Predictions of a model fitted to DFT for real and hypothetical materials:

ML-r²SCAN run on BaTi electrode on SiO2 (remark: a learned potential made the glass) finished: rigid work of separation = 2.69 J m⁻²
an ML model of the study of a defect (r2SCAN, against HSE06's band edges, with one trapped carrier's self-interaction removed) run on La4BiO4I in Cmmm, interstitial H (remark: further charges may be stable) finished: defect formation energy E_f (EF at midgap, most favorable chemical potentials) = 0.70 eV
ML-r2SCAN+rVV10 run on Li2In2Ge2Se5S3 in P21, monoclinic finished: bulk modulus B0 = 26.9 GPa
ML-r²SCAN run on crystalline Pt3Ru electrode on HfO2 (remark: a learned potential made the glass; this method failed a lab check) finished: effective work function = 5.18 eV